Estimated by a model fitted to DFT

{"formula": "2H-MoS2", "sg": "P63/mmc, no. 194", "case": "chlorine substituting for sulfur adjacent to fluorine substituting for sulfur (ClS–FS)", "xc": "surrogate HSE06", "binding energy (> 0 is attractive) for neutral defects [eV]": 0.49}
{"formula": "zinc-blende CdTe", "sg": "F-43m, no. 216", "case": "oxygen substituting for tellurium adjacent to scandium substituting for cadmium (OTe–ScCd)", "xc": "ML-predicted HSE06", "binding energy (> 0 is attractive) for neutral defects [eV]": 0.21}
{"formula": "monoclinic ZrO2", "case": "gallium substituting for zirconium adjacent to tungsten substituting for zirconium (GaZr–WZr)", "xc": "ML-estimated HSE06", "binding energy (> 0 is attractive) for Ga_Zr[-] + W_Zr[2+] → (Ga_Zr-W_Zr)[+] [eV]": 0.74}
{"formula": "alpha-Al2O3", "case": "boron substituting for aluminum adjacent to zinc substituting for aluminum (BAl–ZnAl)", "xc": "surrogate HSE06", "binding energy (> 0 is attractive) for B_Al[+] + Zn_Al[+] → (B_Al-Zn_Al)[2+] [eV]": 0.29}
{"formula": "4H-SiC", "sg": "P63mc", "case": "F on Si's site next to Ti on Si's site", "xc": "ML-estimated HSE06", "remark": "shallow levels aren't counted", "(+/2+) charge transition level above the VBM [eV]": 0.52}
{"formula": "ZnS", "sg": "F-43m, no. 216", "case": "interstitial copper (Cu_i) diffusion, zinc-blende, charge state 0", "xc": "surrogate r2SCAN", "migration barrier [eV]": 0.38}
{"formula": "YF3", "sg": "Pnma, no. 62", "case": "interstitial copper (Cu_i) diffusion, orthorhombic, charge state +1", "xc": "ML-HSE06", "migration barrier [eV]": 1.11}
{"formula": "A-La2O3", "case": "rhenium substituting for lanthanum adjacent to a vacancy on the oxygen sublattice (ReLa–VO)", "xc": "ML-HSE06", "remark": "shallow levels aren't counted", "(0/+) charge transition level above the VBM [eV]": 3.99}
{"formula": "wurtzite GaN", "sg": "P63mc", "case": "B on Ga's site next to interstitial Ni", "xc": "estimated HSE06", "binding energy (> 0 is attractive) for Fermi level at the conduction band minimum [eV]": 0.75}
{"formula": "monoclinic HfO2", "case": "arsenic substituting for hafnium adjacent to sulfur substituting for oxygen (AsHf–SO)", "xc": "ML-estimated HSE06", "remark": "shallow levels aren't counted", "(3-/-) charge transition level below the CBM [eV]": 0.91}
{"formula": "AlN", "sg": "P63mc, no. 186", "case": "interstitial palladium (Pd_i) diffusion, wurtzite, charge state +1", "xc": "ML-estimated r2SCAN", "migration barrier [eV]": 1.08}
{"formula": "cubic diamond (C)", "case": "interstitial iron atom adjacent to an interstitial hydrogen atom (Fe_i–H_i)", "xc": "ML-estimated HSE06", "binding energy (> 0 is attractive) for Fe_i[0] + H_i[0] → (Fe_i-H_i)[0] [eV]": 2.69}